Q: What does ML-r2SCAN give for Co2RhP (space group No. 82)?
A: The rigidity modulus is 72 GPa.

Q: What does ML-HSE06 + spin-orbit coupling give for the junction between In0.5Al0.125Ga0.375Sb and InSb, pseudomorphic on AlAs0.25Sb0.75(001) (remark: this method failed a lab check)?
A: The valence band offset of In0.5Al0.125Ga0.375Sb with respect to InSb is -0.21 eV.

Task: estimate the ML-r²SCAN+rVV10 with HSE06 band edges result for R-3m Bi2Te2S(0001) on P63mc CdS(10-10).
Answer: valence band offset of Bi2Te2S with respect to CdS 0.68 eV

Task: estimate the ML-r2SCAN result for Cu2Au7 (space group No. 162).
Answer: plasma energy ħω_p 7.92 eV

Q: What does ML-HSE06 give for a-Si11As36Te12Se41 (at.%) (remark: a learned potential made the glass)?
A: The predicted gap without tail states is 2.08 eV.

Q: What does ML-r2SCAN give for Ti15TcS32 (space group No. 8)?
A: The electron effective mass is 1.50 m₀.

Q: What does ML-r2SCAN give for Y3HfNi8 (space group No. 160)?
A: The plasma energy ħω_p is 2.76 eV.

Task: estimate the ML-r2SCAN result for Ca5Al2P6 (space group Pbam).
Answer: electron effective mass 0.46 m₀

Task: estimate the ML-r2SCAN result for Y5Mg4Ag3Pd2Ru (space group No. 189).
Answer: rigidity modulus 23.4 GPa

Task: estimate the ML-HSE06 result for amorphous Sb22Si7Se63S8 (remark: a learned potential made the glass).
Answer: predicted gap without tail states 1.79 eV

Q: What does ML-r²SCAN with HSE06 band edges give for S on Se's site in BiRuSe (space group P21/c) (in the growth that favours it most) (remark: further charges may be stable)?
A: The midgap formation energy is 0.20 eV.

Task: estimate the ML-r2SCAN result for a-Si63N37 (2.428 g/cm3) (remark: a learned potential made the glass).
Answer: static relative permittivity 12.0